These calculated values have been blurred a little, so none is exact

Task: estimate the approximate HSE06 result for one Al atom in place of a host Hf atom directly beside one La atom in place of a host Hf atom in ferroelectric orthorhombic HfO2 (remark: the host may rearrange around Al_Hf–La_Hf(0)).
Answer: binding energy for all-neutral constituents 1.61 eV

Task: estimate the approximate HSE06 result for Ca replacing a Ga atom paired with Cd substituting for Ga in hexagonal GaN.
Answer: binding energy (positive if they attract) (Ca_Ga(0) + Cd_Ga(-1) → Ca_Ga–Cd_Ga(-1)) 0.54 eV

Task: estimate the approximate HSE06 result for Mg on Si's site next to Si on C's site in 4H-SiC (remark: Mg_Si–Si_C(+4) may not be converged).
Answer: binding energy evaluated at the valence band's top 4.89 eV